Compound  Symmetry  Case  Functional  Result
RhTe2 contact to SnSe2 monolayer  -  -  ML-r2SCAN+rVV10  work of separation without relaxation 0.3 J/m²
barium iodide BaI2  P-3m1  (0001)-oriented surface  ML-r2SCAN+rVV10  ionisation energy 7.1 eV